Neural-network predictions for known or invented materials

At the ML-r2SCAN level, Zr₄ZnC₃ (space group P6₃/mmc) shows a G-modulus of 97 GPa.
According to ML-r²SCAN+rVV10, Sr₃La₂Bi₂B₂S₁₂ (space group Cmc2₁) has a G-modulus of 24.6 GPa.